These notes report only estimates from a machine-learned model of what the named methods would give, not calculations or measurements. Some random noise has been added.

The ML-predicted HSE06 value of the E_bind (isolated defects minus complex) for neutral defects for Nb in an interstitial position complexed with Cl substituting for O in tetragonal HfSiO4 (I41/amd, tetragonal) is -0.6 eV.
For the pairing energy (isolated defects minus complex) for neutral defects for an Al_Ca-Li_i pair in fluorite calcium fluoride, the ML-predicted HSE06 value is 1.79 eV.
Evaluating the binding energy for neutral pair from neutral constituents (positive = bound) for Bi on O's site next to Ge on Zr's site in monoclinic ZrO2 (P21/c) with ML-predicted HSE06 gives 1.8 eV.
Applied to TiN(001) bonded to CoSi(001) (FeSi structure) with P at 13.1 atoms per nm² in between (remark: not checked against measurements), ML-predicted r2SCAN gives the work of separation after relaxation as 0.92 J/m2.
The E<sub>b</sub> (neutral defects, positive = bound) for a complex of Na incorporated on the Hf sublattice and Ni in an interstitial position in ferroelectric orthorhombic hafnium oxide, according to ML-predicted HSE06, is 6.4 eV.
Using ML-predicted r2SCAN+rVV10, we find that the work of separation (relaxed, with the impurity staying on whichever surface gives the lower energy) for a film of Bi(0001) on YVO<sub>4</sub>(100) (zircon structure) with Al at a coverage of 2.12 ML at the interface (remark: this method failed a lab check: a work of adhesion's change between two substrates) is 0.87 J/m2.
According to ML-predicted r2SCAN, the segregation energy (minimum dopant energy over interface sites minus its energy within the semiconductor) for Ba on Si(100) with the Ta_i defect at the interface (remark: an idealized interface) equals -0.1 eV.
